Surrogate-model predictions

1. cubic BaTe (100) with a hexagonal Ta3AlC2 (0001) overlayer: estimated r2SCAN+rVV10 (remark: this method failed a lab check: work of separation) ideal work of separation 1.3 J/m²
2. trigonal Sm2O2S (0001) with a rhombohedral Bi3Se4 (0001) overlayer: estimated r2SCAN+rVV10 (remark: this method failed a lab check: work of separation) ideal work of separation 0.43 J/m²
3. cubic InP (110) with a cubic HoTe (100) overlayer: estimated r2SCAN+rVV10 (remark: this method failed a lab check: work of separation) ideal work of separation 0.86 J/m²
4. rock-salt NiO (100) with a cubic PmPo (100) overlayer: estimated r2SCAN+rVV10 (remark: this method failed a lab check: work of separation) ideal work of separation 1.14 J/m²